A fitted model's guesses for materials that may not exist (not first-principles results).

According to ML-r²SCAN+rVV10, BaBi4Se7 (P-3m1) has a hole mass of 0.71 m0.
At the ML-r²SCAN+rVV10 level, Si12H16F4O4 (P-1, No. 2) shows a hole mass of 1.78 m0.
At the ML-r²SCAN+rVV10 level, KSbSe2 (I4mm) shows a hole mass of 0.35 m0.
At the ML-r2SCAN level, KSiSbMoO8 (P4/n, No. 85) shows a hole mass of 4.7 m0.
According to ML-r2SCAN, CdMn2S3 (Cc, No. 9) has a hole mass of 2.23 m0.
At the ML-r²SCAN, without spin-orbit coupling, averaged at 300 K, over all directions level, Yb6Mg2AlGa3Cu4Te16 (P-1, No. 2) shows an average effective mass of holes of 14.1 m0.
According to ML-r²SCAN, averaged at 300 K, over all directions, Ca5Mo2N7 (P-1, No. 2) has an average effective mass of holes of 6.9 m0.
According to ML-r²SCAN+rVV10, K8As2Te (R-3m, No. 166) has a hole mass of 5.9 m0.